orthorhombic Mn₄Ge₃ (#63) by ML-DFT (r2SCAN) -> formation energy per atom -0.12 eV atom⁻¹
orthorhombic YScMn (#62) by ML-DFT (r2SCAN) -> formation energy per atom 0.01 eV atom⁻¹
monoclinic RbBrCl (#8) by ML-r²SCAN+rVV10 -> formation energy per atom -1.50 eV atom⁻¹
tetragonal LiGa₄GeSb₃ (#111) by ML-hybrid DFT (HSE06) -> formation energy per atom -0.22 eV atom⁻¹
orthorhombic Sc₄Si₃Pt (#47) by ML-DFT (r2SCAN) -> formation energy per atom -0.89 eV atom⁻¹
orthorhombic YAuGa (#62) by ML-r²SCAN+rVV10 -> formation energy per atom -0.92 eV atom⁻¹
triclinic Li₂C₂O₄·6H₂O (#2) by ML-r²SCAN+rVV10 -> formation energy per atom -1.22 eV atom⁻¹
rhombohedral SrMg₅Ge₃ (#166) by ML-DFT (r2SCAN) -> formation energy per atom -0.44 eV atom⁻¹